These calculated values have been blurred a little, so none is exact

Crystal	Space group	Case	Functional	Remark	Result
A-La2O3	-	Sr in place of one La atom beside a Hf atom occupying a La site	approximate HSE06	-	pair binding energy (Hf_La(-1) + Sr_La(-1) → Hf_La–Sr_La(-2)) 0.45 eV
h-BN	P63/mmc	aluminum atom occupying a boron site paired with substitutional magnesium on the boron sublattice	approximate HSE06	Al_B–Mg_B(-1) is lower with its parts further apart; some electrons of Al_B(-2) may be the host's own	binding energy evaluated at the conduction band's bottom 0.35 eV
rutile SnO2	-	Sb on Sn's site next to Sb on Sn's site	approximate HSE06	-	binding energy of the neutral pair -0.36 eV
polar orthorhombic HfO2	-	Sc on Hf's site next to a vacancy of O	approximate HSE06	-	binding energy (positive if they attract) (Sc_Hf(-1) + v_O(+2) → Sc_Hf–v_O(+1)) 0.78 eV
HfSiO4	I41/amd	migration of interstitial F, zircon-type, charge +1	approximate HSE06	-	hopping barrier for long-range diffusion (along [1 0 0]) 2.27 eV
4H-SiC	-	Ge on the Si sublattice adjacent to the C interstitial	approximate HSE06	-	E_B (neutral) -0.44 eV
wurtzite GaN	-	carbon replacing a nitrogen atom paired with a magnesium atom occupying a gallium site	approximate HSE06	-	position of the +2/-1 level above the VBM 1.25 eV
fcc Ni	-	vacancy-mediated Pd_Ni (V_Ni partner)	approximate r2SCAN	-	hopping barrier for long-range diffusion (in all three dimensions) 1.65 eV
monoclinic ZrO2	-	Ta at a site normally held by Zr adjacent to substitutional Hf on the Zr site	approximate HSE06	-	complex binding energy with E_F at the host's own trapped hole's level -0.12 eV
diamond cubic Si	Fd-3m	nearest-neighbor pair of a Si interstitial and As in place of one Si atom	approximate HSE06	-	ε(+3/+1) referenced to the valence band edge 0.07 eV
In0.5Ga0.5As, with In and Ga in alternate (001) planes (the real alloy is mostly random)	-	Sn on In's site next to Te on As's site	approximate HSE06	-	complex binding energy for total charge +2 -0.54 eV
beta-Ga2O3	C2/m	Fe substituting for Ga with a single F atom replacing O as its nearest neighbour	approximate HSE06	-	+1/0 ionization level above the VBM 3.6 eV